* ordered Sr0.4Ca0.6B4O7 in Pa-3: ML-r2SCAN shifted to the HSE06 gap direct absorption at 589 nm 0.0 per μm
* Cs2GdIO6 in Fm-3m: ML-r2SCAN shifted to the HSE06 gap direct absorption at 589 nm 0.0 per μm
* CsNa2H3 in P-3m1: ML-r2SCAN+rVV10 shifted to the HSE06 gap direct absorption at 589 nm 0.0 per μm
* NaLaSn2Te4 in P2/m: ML-r2SCAN+rVV10 shifted to the HSE06 gap direct absorption at 589 nm 8.9 per μm
* Na3AlP22 in P-62m: ML-r2SCAN+rVV10 shifted to the HSE06 gap direct absorption at 589 nm 0.0 per μm
* Y2Co(SO4)2(IrO3)2 in P4mm: ML-r2SCAN+U shifted to the HSE06 gap direct absorption at 589 nm 0.1 per μm
* Na2Fe(AsO4)(PtO3) in P2_1/m: ML-r2SCAN+U shifted to the HSE06 gap direct absorption at 589 nm 0.0 per μm
* CuInAs2O4BrF in P-1: ML-r2SCAN+rVV10 shifted to the HSE06 gap direct absorption at 589 nm 0.0 per μm